* AlCu4Au in F-43m: ML-DFT-r2SCAN imaginary part of the dielectric constant due to interband transitions at 0.75 eV 50.7
* Ca3Cu2NiAs6Ir3 in Pmm2: ML-DFT-r2SCAN imaginary part of the dielectric constant due to interband transitions at 0.75 eV 39.3
* La6Y4Sb20Rh5W15 in R-3m: ML-DFT-r2SCAN imaginary part of the dielectric constant due to interband transitions at 0.75 eV 23.4
* LaMn3Sb2 in P-3: ML-DFT-r2SCAN imaginary part of the dielectric constant due to interband transitions at 0.75 eV 21.5
* HfSnS4 in P-4m2: ML-r²SCAN+rVV10 imaginary part of the dielectric constant due to interband transitions at 0.75 eV 0.475
* HfPt5Zn in P4/mmm: ML-DFT-r2SCAN imaginary part of the dielectric constant due to interband transitions at 0.75 eV 24.7
* LaMg26Zn8Cd18 in P4/mmm: ML-DFT-r2SCAN imaginary part of the dielectric constant due to interband transitions at 0.75 eV 100
* Ba7YbGa4 in Pnma: ML-DFT-r2SCAN imaginary part of the dielectric constant due to interband transitions at 0.75 eV 28.0
* Sc5IrIn4 in P4/mmm: ML-DFT-r2SCAN imaginary part of the dielectric constant due to interband transitions at 0.75 eV 33.2
* V4AgMo12Pd4Au3 in Pmm2: ML-DFT-r2SCAN imaginary part of the dielectric constant due to interband transitions at 0.75 eV 80
* Y6SbP2Se3 in C2/m: ML-DFT-r2SCAN imaginary part of the dielectric constant due to interband transitions at 0.75 eV 15.9
* Ce4Ni3Pt in Pmm2: ML-DFT-r2SCAN imaginary part of the dielectric constant due to interband transitions at 0.75 eV 35.5
* Lu2InGe in P21/m: ML-DFT-r2SCAN imaginary part of the dielectric constant due to interband transitions at 0.75 eV 25.6
* FeTa2Pt in I-4m2: ML-DFT-r2SCAN imaginary part of the dielectric constant due to interband transitions at 0.75 eV 57
* Ga12Sb5 in I4/m: ML-DFT-r2SCAN imaginary part of the dielectric constant due to interband transitions at 0.75 eV 93
* Fe3AuZn2 in P4/mmm: ML-DFT-r2SCAN imaginary part of the dielectric constant due to interband transitions at 0.75 eV 44.6
* La7YScPd3S5 in P21/m: ML-DFT-r2SCAN imaginary part of the dielectric constant due to interband transitions at 0.75 eV 39.3
* Tl4GaBi2 in Cmmm: ML-r²SCAN+rVV10 imaginary part of the dielectric constant due to interband transitions at 0.75 eV 73
* Ti4Fe5Ga in P4/mmm: ML-DFT-r2SCAN imaginary part of the dielectric constant due to interband transitions at 0.75 eV 17.7
* Sr2In5Al3 in P-4m2: ML-DFT-r2SCAN imaginary part of the dielectric constant due to interband transitions at 0.75 eV 27.4
* Sc2Pt5B4 in Fmmm: ML-DFT-r2SCAN imaginary part of the dielectric constant due to interband transitions at 0.75 eV 36.5
* La5Rh2Pd2 in Cmce: ML-DFT-r2SCAN imaginary part of the dielectric constant due to interband transitions at 0.75 eV 54
* Nb3Zr8Sn in P3m1: ML-DFT-r2SCAN imaginary part of the dielectric constant due to interband transitions at 0.75 eV 75
* La3Mg12Sc9Ag8 in P-43m: ML-DFT-r2SCAN imaginary part of the dielectric constant due to interband transitions at 0.75 eV 60
* BaGaSn6 in Amm2: ML-DFT-r2SCAN imaginary part of the dielectric constant due to interband transitions at 0.75 eV 77
* SrPdAl in I41md: ML-DFT-r2SCAN imaginary part of the dielectric constant due to interband transitions at 0.75 eV 43.7
* LiY7Mg8V7Ga4Fe7 in Pmmm: ML-DFT-r2SCAN imaginary part of the dielectric constant due to interband transitions at 0.75 eV 41.1
* Mo2GaSb in R-3m: ML-DFT-r2SCAN imaginary part of the dielectric constant due to interband transitions at 0.75 eV 29.4
* Zn3MgAg8 in R3m: ML-DFT-r2SCAN imaginary part of the dielectric constant due to interband transitions at 0.75 eV 33.3
* MgZrPt2 in I4/mmm: ML-DFT-r2SCAN imaginary part of the dielectric constant due to interband transitions at 0.75 eV 54
* VMn2Ag5 in Fmm2: ML-DFT-r2SCAN imaginary part of the dielectric constant due to interband transitions at 0.75 eV 44.1
* YMg5Ni2 in Immm: ML-DFT-r2SCAN imaginary part of the dielectric constant due to interband transitions at 0.75 eV 52